Surrogate-model predictions for real and hypothetical materials.

1. rhombohedral Fe2O3(10-11)/orthorhombic GeSe(100) heterointerface: ML-r2SCAN+rVV10 with HSE06 band edges band offset VBM(Fe2O3) − VBM(GeSe) -1.99 eV
2. cubic Ca3SnO(100)/monoclinic ZnSiO3(110) heterointerface: ML-r2SCAN+rVV10 with HSE06 band edges band offset VBM(Ca3SnO) − VBM(ZnSiO3) 5.26 eV
3. cubic SrZrO3(110)/cubic CdF2(110) heterointerface: ML-r2SCAN+rVV10 with HSE06 band edges band offset VBM(SrZrO3) − VBM(CdF2) 2.87 eV
4. I4/mcm Ba3TiS5(001) on I-42d CdSnP2(100): ML-r2SCAN+rVV10 with HSE06 band edges band offset VBM(Ba3TiS5) − VBM(CdSnP2) -0.27 eV
5. Imma MgB7(001) on F-43m AlP(100), fit 2: ML-r2SCAN+rVV10 with HSE06 band edges band offset VBM(MgB7) − VBM(AlP) 0.32 eV
6. Fm-3m NaBr(110) on Cc Cu2GeS3(010): ML-r2SCAN+rVV10 with HSE06 band edges band offset VBM(NaBr) − VBM(Cu2GeS3) -2.43 eV
7. C2/c Bi2Se3O10(100) on R3c Ag3AsSe3(11-20): ML-r2SCAN+rVV10 with HSE06 band edges band offset VBM(Bi2Se3O10) − VBM(Ag3AsSe3) -3.47 eV
8. P42/nmc ZrO2(001) on F-43m GaP(110): ML-r2SCAN+rVV10 with HSE06 band edges band offset VBM(ZrO2) − VBM(GaP) -3.53 eV